ML estimates (not simulated directly)

| compound | method | remark | result |
|---|---|---|---|
| LaScO3/CaSnO3 on PbTiO3(001) | an ML model of a dielectric-dependent hybrid + spin-orbit coupling | this method failed a lab check | barrier height for holes going from LaScO3 to CaSnO3 0.87 eV |
| β-Al1.25In0.25Ga0.5O3/β-(AlxSc1−x)2O3 (x = 0.125) heterostructure on a (−201) β-Al0.5Ga1.5O3 substrate | an ML model of a dielectric-dependent hybrid + spin-orbit coupling | this method failed a lab check | barrier height for holes going from β-Al1.25In0.25Ga0.5O3 to β-Al0.25Sc1.75O3 -0.12 eV |
| β-In0.5Ga1.5O3/β-Al0.25In0.25Ga1.5O3 on β-Ga2O3(010) | an ML model of a dielectric-dependent hybrid + spin-orbit coupling | this method failed a lab check | barrier height for holes going from β-In0.5Ga1.5O3 to β-Al0.25In0.25Ga1.5O3 0.03 eV |
| LaAl0.25In0.75O3/YInO3 on PbZr0.25Sn0.75O3(001) | an ML model of a dielectric-dependent hybrid + spin-orbit coupling | this method failed a lab check | barrier height for holes going from LaAl0.25In0.75O3 to YInO3 0.08 eV |
| β-Al0.75In0.25GaO3/β-Al0.5Ga1.5O3 on β-In0.75Lu1.25O3(010) | an ML model of a dielectric-dependent hybrid + spin-orbit coupling | this method failed a lab check | barrier height for holes going from β-Al0.75In0.25GaO3 to β-Al0.5Ga1.5O3 -0.07 eV |
| β-AlInxGa1−xO3 (x = 0.25)/β-Al1.25In0.5Ga0.25O3 heterostructure on a (010) β-Ga2O3 substrate | an ML model of a dielectric-dependent hybrid + spin-orbit coupling | this method failed a lab check | barrier height for holes going from β-AlIn0.25Ga0.75O3 to β-Al1.25In0.5Ga0.25O3 0.07 eV |
| LaxY1−xScO3 (x = 0.5)/KTaO3 heterostructure on a (001) BaSn0.25Ti0.75O3 substrate | an ML model of a dielectric-dependent hybrid + spin-orbit coupling | this method failed a lab check | barrier height for holes going from La0.5Y0.5ScO3 to KTaO3 -0.01 eV |
| β-Al1.25Ga0.75O3/β-Ga2O3 on β-Al0.5In0.25Ga1.25O3(010) | an ML model of a dielectric-dependent hybrid + spin-orbit coupling | this method failed a lab check | barrier height for holes going from β-Al1.25Ga0.75O3 to β-Ga2O3 -0.07 eV |
| β-Al1.5Ga0.5O3/β-Al0.5In0.25Ga1.25O3 on β-AlGaO3(010) | an ML model of a dielectric-dependent hybrid + spin-orbit coupling | this method failed a lab check | barrier height for holes going from β-Al1.5Ga0.5O3 to β-Al0.5In0.25Ga1.25O3 -0.29 eV |
| AgTaxNb1−xO3 (x = 0.75)/LaScxIn1−xO3 (x = 0.5) heterostructure on a (001) Sr0.5Ca0.5HfO3 substrate | an ML model of a dielectric-dependent hybrid + spin-orbit coupling | this method failed a lab check | barrier height for holes going from AgTa0.75Nb0.25O3 to LaSc0.5In0.5O3 0.72 eV |
| β-(AlxGa1−x)2O3 (x = 0.125)/β-Ga2O3 heterostructure on a (010) β-AlGaO3 substrate | an ML model of a dielectric-dependent hybrid + spin-orbit coupling | this method failed a lab check | barrier height for holes going from β-Al0.25Ga1.75O3 to β-Ga2O3 0.04 eV |
| SrHfO3/KNbO3 on NaNbO3(001) | an ML model of a dielectric-dependent hybrid + spin-orbit coupling | this method failed a lab check | barrier height for holes going from SrHfO3 to KNbO3 -0.18 eV |
| YLuO3/Ba0.5Ca0.5Hf0.5Ti0.5O3 heterostructure on a (001) Ba0.5Sr0.5HfO3 substrate | an ML model of a dielectric-dependent hybrid + spin-orbit coupling | this method failed a lab check | barrier height for holes going from YLuO3 to Ba0.5Ca0.5Hf0.5Ti0.5O3 0.47 eV |
| β-Al0.5In0.25Ga1.25O3/β-AlxIn1−xGaO3 (x = 0.75) heterostructure on a (010) β-Al0.25In0.5Ga1.25O3 substrate | an ML model of a dielectric-dependent hybrid + spin-orbit coupling | this method failed a lab check | barrier height for holes going from β-Al0.5In0.25Ga1.25O3 to β-Al0.75In0.25GaO3 0.08 eV |
| La0.5Y0.5Al0.5Sc0.5O3/NaTaO3 heterostructure on a (001) SrTiO3 substrate | an ML model of a dielectric-dependent hybrid + spin-orbit coupling | this method failed a lab check | barrier height for holes going from La0.5Y0.5Al0.5Sc0.5O3 to NaTaO3 0.16 eV |
| CaHfO3/CaZrxTi1−xO3 (x = 0.75) heterostructure on a (001) BaTiO3 substrate | an ML model of a dielectric-dependent hybrid + spin-orbit coupling | this method failed a lab check | barrier height for holes going from CaHfO3 to CaZr0.75Ti0.25O3 -0.11 eV |
| PbTiO3/SrZr0.75Sn0.25O3 on SrZr0.75Sn0.25O3(001) | an ML model of a dielectric-dependent hybrid + spin-orbit coupling | this method failed a lab check | barrier height for holes going from PbTiO3 to SrZr0.75Sn0.25O3 1.59 eV |
| β-Al0.5In0.25Ga1.25O3/β-(AlxGa1−x)2O3 (x = 0.75) heterostructure on a (010) β-In0.25Ga1.75O3 substrate | an ML model of a dielectric-dependent hybrid + spin-orbit coupling | this method failed a lab check | barrier height for holes going from β-Al0.5In0.25Ga1.25O3 to β-Al1.5Ga0.5O3 0.23 eV |
| BaTiO3/CaHf0.5Sn0.5O3 on KNbO3(001) | an ML model of a dielectric-dependent hybrid + spin-orbit coupling | this method failed a lab check | barrier height for holes going from BaTiO3 to CaHf0.5Sn0.5O3 0.97 eV |
| LaLuO3/KNbO3 heterostructure on a (001) K0.5Na0.5NbO3 substrate | an ML model of a dielectric-dependent hybrid + spin-orbit coupling | this method failed a lab check | barrier height for holes going from LaLuO3 to KNbO3 0.42 eV |
| KTaxNb1−xO3 (x = 0.5)/AgSbO3 heterostructure on a (001) PbSnO3 substrate | an ML model of a dielectric-dependent hybrid + spin-orbit coupling | this method failed a lab check | barrier height for holes going from KTa0.5Nb0.5O3 to AgSbO3 -0.52 eV |
| KNbxSb1−xO3 (x = 0.5)/BaxSr1−xTiO3 (x = 0.5) heterostructure on a (001) SrTiO3 substrate | an ML model of a dielectric-dependent hybrid + spin-orbit coupling | this method failed a lab check | barrier height for holes going from KNb0.5Sb0.5O3 to Ba0.5Sr0.5TiO3 -0.81 eV |
| BiGaO3/LaxBi1−xAlO3 (x = 0.5) heterostructure on a (001) SrTiO3 substrate | an ML model of a dielectric-dependent hybrid + spin-orbit coupling | this method failed a lab check | barrier height for holes going from BiGaO3 to La0.5Bi0.5AlO3 0.77 eV |
| β-AlGaO3/β-Al0.75Ga1.25O3 on β-Al0.5Ga1.5O3(001) | an ML model of a dielectric-dependent hybrid + spin-orbit coupling | this method failed a lab check | barrier height for holes going from β-AlGaO3 to β-Al0.75Ga1.25O3 -0.05 eV |